Estimated by a model fitted to DFT

Task: estimate the ML-estimated HSE06 result for scandium substituting for hafnium paired with tin at a hafnium site in ferroelectric orthorhombic HfO2.
Answer: Fermi-level-dependent binding energy at the conduction band's bottom -0.15 eV

Q: What does ML-HSE06 give for substitutional F on the As sublattice next to a Cr atom at an interstitial site in zinc-blende BAs?
A: The complex binding energy with E_F at mid-gap is 1.51 eV.

Q: What does estimated HSE06 give for the K interstitial in the first coordination shell of F substituting for O in InGaZnO4 [P2/m] (an ordered alloy)?
A: The binding energy of the pair in charge state +2 is -0.26 eV.

Task: estimate the ML-HSE06 result for the Be_i defect and a single Cl atom replacing Sb side by side in GaSb-I.
Answer: complex binding energy with E_F at the conduction band's bottom 0.94 eV

Task: estimate the ML-estimated HSE06 result for Zr replacing a Ga atom next to an extra, interstitial Be atom in α-GaN.
Answer: binding energy of the pair in charge state +1 -0.08 eV

Task: estimate the ML-predicted HSE06 result for a complex of Be in place of one Ga atom and an O atom at an interstitial site in β-Ga2O3.
Answer: energy lowering upon pairing, Be_Ga(-1) + O_i(0) → Be_Ga–O_i(-1) 0.56 eV

Q: What does surrogate HSE06 give for a vacancy on the O sublattice directly beside interstitial Mn in rhombohedral LaAlO3?
A: The energy lowering upon pairing, v_O(+2) + Mn_i(+2) → v_O–Mn_i(+4) is -0.15 eV.

Q: What does ML-predicted HSE06 give for Mo on Ti's site next to Sc on Ti's site in anatase TiO2?
A: The reaction energy gain for Mo_Ti(+2) + Sc_Ti(-1) → Mo_Ti–Sc_Ti(+1) is 0.24 eV.

Q: What does surrogate HSE06 give for Br in place of one O atom paired with Si in place of one Zn atom in wurtzite ZnO [P63mc]?
A: The binding energy of the +3 complex is -1.57 eV.

Q: What does ML-predicted HSE06 give for C replacing an O atom paired with Na replacing a Mg atom in MgO [Fm-3m]?
A: The binding energy evaluated at the valence band's top is 2.83 eV.

Q: What does estimated HSE06 give for the Mn-on-Hf substitution and Lu at a site normally held by Hf on neighbouring sites in HfZrO4 [Pc] (an ordered alloy)?
A: The neutral binding energy is 0.67 eV.

Task: estimate the ML-estimated HSE06 result for La substituting for Zr immediately neighbouring an empty Zr lattice site in ZrSiO4 [I41/amd].
Answer: complex binding energy, La_Zr(0) + v_Zr(+1) → La_Zr–v_Zr(+1) 1.01 eV

Task: estimate the ML-estimated HSE06 result for the nearest-neighbour pair of Si substituting for Al and the Br-on-N substitution in w-AlN.
Answer: binding energy (attraction positive) for Br_N(0) + Si_Al(+1) → Br_N–Si_Al(+1) 0.79 eV

Q: What does estimated HSE06 give for the 1NN complex of Al substituting for Cu with substitutional As on the O site in Cu2O [Pn-3m]?
A: The binding energy at E_F = mid-gap is 1.52 eV.

Q: What does estimated HSE06 give for the Ga_Ge substitutional defect and an extra K atom between lattice sites on neighbouring sites in Ge-I?
A: The binding energy (positive if they attract) (Ga_Ge(-1) + K_i(+1) → Ga_Ge–K_i(0)) is 0.42 eV.

Task: estimate the estimated HSE06 result for the 1NN complex of one Lu atom in place of a host W atom with substitutional N on the Se site in bulk 2H-WSe2.
Answer: binding energy for Lu_W(-1) + N_Se(0) → Lu_W–N_Se(-1) 0.53 eV

Task: estimate the ML-predicted HSE06 result for a complex of Fe on the Si sublattice and interstitial Na at nearest-neighbour separation in α-quartz SiO2.
Answer: binding energy with the Fermi level at the valence band's top -0.74 eV

Q: What does ML-estimated HSE06 give for Y on La's site next to interstitial C in hexagonal La2O3?
A: The binding energy (attraction positive) for Y_La(0) + C_i(+2) → Y_La–C_i(+2) is 0.49 eV.

Task: estimate the surrogate HSE06 result for substitutional W on the Al site next to the Y-on-Al substitution in α-Al2O3.
Answer: complex binding energy, W_Al(+1) + Y_Al(0) → W_Al–Y_Al(+1) 0.14 eV

Task: estimate the surrogate HSE06 result for a nearest-neighbor pair of substitutional Co on the C sublattice and an Al_C substitution in 4H-SiC.
Answer: binding energy (positive if they attract) (Fermi level at mid-gap) 0.95 eV

Q: What does ML-estimated HSE06 give for a nearest-neighbor pair of tungsten substituting for tin and indium on the tin site in rutile SnO2 [P42/mnm]?
A: The pair binding energy for a Fermi level at mid-gap is 1.11 eV.

Task: estimate the estimated HSE06 result for one Br atom in place of a host O atom paired with one Li atom in place of a host Be atom at nearest-neighbour distance in wurtzite BeO [P63mc].
Answer: binding energy at E_F = mid-gap 1.09 eV

Task: estimate the surrogate HSE06 result for Te at a site normally held by S in the first coordination shell of the Li interstitial in 2H-MoS2 [P63/mmc].
Answer: binding energy of the neutral pair 0 eV

Task: estimate the ML-predicted HSE06 result for Cd substituting for Hf next to a S atom occupying an O site in zircon-type HfSiO4.
Answer: binding energy in the neutral charge state 3.68 eV

Q: What does surrogate HSE06 give for interstitial Li next to interstitial N in monoclinic ZrO2?
A: The binding energy (positive if they attract) (Fermi level at mid-gap) is 0.66 eV.

Task: estimate the surrogate HSE06 result for the Be_In-P_In complex in bixbyite In2O3.
Answer: defect-pair binding energy for Be_In(+1) + P_In(+2) → Be_In–P_In(+3) 0.62 eV

Q: What does ML-HSE06 give for a complex of molybdenum in place of one carbon atom and sulfur at a carbon site in diamond?
A: The association energy for Mo_C(-1) + S_C(-1) → Mo_C–S_C(-2) is 3.52 eV.

Task: estimate the estimated HSE06 result for the N_Te substitutional defect with W occupying one Zn site as its nearest neighbour in ZnTe [F-43m].
Answer: stabilization energy of the pair in N_Te(-1) + W_Zn(+1) → N_Te–W_Zn(0) 0.79 eV

Task: estimate the ML-predicted HSE06 result for O at a site normally held by N and a single Be interstitial side by side in β-Si3N4.
Answer: stabilization energy of the pair in O_N(+1) + Be_i(0) → O_N–Be_i(+1) 1.49 eV

Q: What does surrogate HSE06 give for one Si atom in place of a host Ga atom with substitutional Ti on the Ga site as its nearest neighbour in zinc-blende GaAs?
A: The binding energy (positive if they attract) (Si_Ga(+1) + Ti_Ga(0) → Si_Ga–Ti_Ga(+1)) is 0 eV.

Q: What does estimated HSE06 give for a nearest-neighbor pair of Y substituting for Sc and Ba substituting for Sc in bixbyite Sc2O3?
A: The binding energy (positive if they attract) (Fermi level at mid-gap) is 0.07 eV.

Task: estimate the estimated HSE06 result for the first-neighbour pair formed by substitutional Mg on the In site and interstitial O in zinc-blende InP.
Answer: binding energy (positive if they attract) (Fermi level at mid-gap) 0.32 eV